README: all listed values are machine-learned estimates of what the stated method would give and should not be cited as calculations or measurements. Some random noise has been added.

For the W (110)/La2SiO5 (-101) junction incorporating a sheet density of 3.5e14 P atoms per cm² (remark: not checked against measurements), the ML-predicted r²SCAN work of separation (relaxed separated slabs minus the joined interface, per unit area, with the impurity on its preferred side) is 0.4 J/m2.
The ML-predicted r²SCAN+rVV10 result for the relaxed work of separation (impurity left on the energetically preferred surface) of an interface holding 7.1e14 H atoms per square centimetre between Bi (0001) and rutile-type SiO2 (110) (remark: this method failed a lab check: a work of adhesion's change between two substrates) is 0.4 J/m2.
Entry for the K (110)/YB6 (111) interface with 4.8 atoms/nm² of Cl (remark: this method has passed no lab check, and failed one on pairs that react): ML-predicted r²SCAN+rVV10 film-substrate work of separation (including relaxation, with the impurity remaining on the surface where it is more stable) = about 1.0 J/m2.
Evaluating the work of separation for a film of Ta (110) on AlN (11-20) with a sheet density of 8.7e14 F atoms per cm² at the interface (remark: this method failed its lab check) with ML-predicted r²SCAN+rVV10 gives 1.3 J/m2.
With the ML-predicted r²SCAN+rVV10 functional, the relaxed interfacial work of separation for Sn (100) on B-terminated ScB2 (11-21) with N at a dose of 2.9e14 cm^-2 where the two meet (remark: this method has passed no lab check, and failed one on pairs that react) works out to 2.0 J/m2.
The table lists the ML-predicted r²SCAN relaxed work of adhesion for LaGaO3 (120) coated with Sn (100), with 12.8 atoms/nm² of S at the boundary (remark: not checked against measurements) as 0.1 J/m2.
